Surrogate-model predictions

The Ni_i defect in the first coordination shell of Re substituting for Ge in SiGe, ordered as zinc blende (the real alloy is random) was studied in estimated HSE06 (remark: shallow levels aren't counted), where its transition level above valence band (+2/+1) equals 0.22 eV.
Within ML-HSE06, rhenium replacing an indium atom paired with an oxygen vacancy in bixbyite In2O3 (remark: shallow levels aren't counted) is found to have a transition level above valence band (+5/+4) of 1.42 eV.
A complex of substitutional Ta on the Ga sublattice and a Mn interstitial in cubic GaAs was studied in surrogate HSE06 (remark: shallow levels aren't counted), where its +1/0 ionization level above the VBM equals 0.98 eV.
Within estimated HSE06, a complex of a beryllium atom at an interstitial site and an extra, interstitial iron atom in silicon (remark: shallow levels aren't counted) is found to have a ε(+1/0) above the valence band maximum of 0.85 eV.
The Hf_Ga-S_O complex in InGaZnO4 (P2/m) (an ordered alloy) was studied in surrogate HSE06 (remark: shallow levels aren't counted), where its +5/+3 level relative to the VBM equals 0.27 eV.
A C_i interstitial beside Fe replacing a Ti atom in anatase (TiO2) was studied in estimated HSE06 (remark: shallow levels aren't counted), where its ε(+1/0) − E_V equals 3.1 eV.
Y at a site normally held by Hf paired with N occupying one O site at nearest-neighbour distance in HfZrO4 (Pc) (an ordered alloy) was studied in surrogate HSE06 (remark: shallow levels aren't counted), where its ε(+2/+1) above the valence band maximum equals 1.85 eV.
Cl at a site normally held by Si and substitutional S on the C site on neighbouring sites in 4H-SiC (P63mc) was studied in ML-HSE06 (remark: shallow levels aren't counted), where its location of ε(+3/+2) above the valence band edge equals 0.92 eV.
Within surrogate HSE06, a nearest-neighbor pair of an Y_Si substitution and a P_Si substitution in alpha-quartz SiO2 (P3221) (remark: shallow levels aren't counted) is found to have a (+2/+1) level measured from the valence band maximum of 0.13 eV.
The nearest-neighbour configuration of one Ta atom in place of a host Sc atom and P on the Sc sublattice in cubic Sc2O3 (Ia-3) was studied in ML-estimated HSE06 (remark: shallow levels aren't counted), where its transition level for 0/-2 relative to the VBM equals 4.78 eV.
The Ta-on-Hf substitution in the first coordination shell of Cd at a site normally held by Hf in baddeleyite-type HfO2 was studied in ML-estimated HSE06 (remark: shallow levels aren't counted), where its transition level above valence band (-1/-2) equals 5.03 eV.
The N interstitial paired with one S atom in place of a host C atom at nearest-neighbour distance in diamond was studied in estimated HSE06 (remark: shallow levels aren't counted), where its transition level above valence band (+1/0) equals 3.53 eV.
Within ML-predicted HSE06, Ti in place of one Sn atom beside an Al_Sn substitution in rutile SnO2 (P42/mnm) (remark: shallow levels aren't counted) is found to have a ε(0/-1) − E_V of 0.97 eV.
Within surrogate HSE06, the nearest-neighbour pair of Ti on the Zr sublattice and a single As atom replacing O in m-ZrO2 (remark: shallow levels aren't counted) is found to have a +7/+5 charge-state transition energy above the VBM of 0.85 eV.
The P_O-F_i pair in θ-Al2O3 was studied in surrogate HSE06 (remark: shallow levels aren't counted), where its transition level above valence band (+3/+2) equals 0.95 eV.
The 1NN complex of a single C atom replacing O with substitutional Ba on the Ga site in β-Ga2O3 (C2/m) was studied in ML-predicted HSE06 (remark: shallow levels aren't counted), where its thermodynamic charge transition level (+1/0) from the valence band equals 3.02 eV.
Within estimated HSE06, Al replacing a La atom paired with a Cu interstitial in hexagonal La2O3 (P-3m1) (remark: shallow levels aren't counted) is found to have a thermodynamic charge transition level (+3/+2) from the valence band of 0.6 eV.
Within ML-estimated HSE06, P on Te's site next to interstitial O in ZnTe (F-43m) (remark: shallow levels aren't counted) is found to have a location of ε(0/-1) above the valence band edge of 0.45 eV.
Within ML-estimated HSE06, the W_Ca-Cl_i pair in cubic CaF2 (remark: shallow levels aren't counted) is found to have an energy of the 0/-1 transition above the valence band top of 7.22 eV.
The K_B substitutional defect as a nearest neighbour of Sn substituting for B in bulk hexagonal BN was studied in surrogate HSE06 (remark: shallow levels aren't counted), where its 0/-1 level, VBM-referenced equals 2.23 eV.
Within ML-HSE06, Sn on the Al sublattice in the first coordination shell of one Li atom in place of a host Al atom in wurtzite AlN (P63mc) (remark: shallow levels aren't counted) is found to have an energy of the +1/0 transition above the valence band top of 0.67 eV.
Within surrogate HSE06, a single C interstitial next to an interstitial Ni atom in zinc-blende InP (F-43m) (remark: shallow levels aren't counted) is found to have a transition level above valence band (+2/+1) of 0.39 eV.
Within ML-HSE06, the 1NN complex of Sn on the Si sublattice with the N monovacancy in β-Si3N4 (remark: shallow levels aren't counted) is found to have a transition level above valence band (+1/0) of 2.56 eV.
La at a Mg site paired with a Li atom at an interstitial site in MgO (Fm-3m) was studied in ML-predicted HSE06 (remark: shallow levels aren't counted), where its ε(+2/0) − E_V equals 6.24 eV.
Within estimated HSE06, an extra, interstitial N atom beside Mg in place of one Y atom in cubic Y2O3 (Ia-3) (remark: shallow levels aren't counted) is found to have an energy of the +2/+1 transition above the valence band top of 1.09 eV.
Within ML-predicted HSE06, an interstitial N atom and C on the Ge sublattice on neighbouring sites in Ge-I (remark: shallow levels aren't counted) is found to have a +1/0 thermodynamic level (from VBM) of 0.23 eV.
The Mg-on-Ti substitution and substitutional Se on the O site side by side in tetragonal SrTiO3 was studied in ML-estimated HSE06 (remark: shallow levels aren't counted), where its thermodynamic 0/-2 level above the valence band equals 1.49 eV.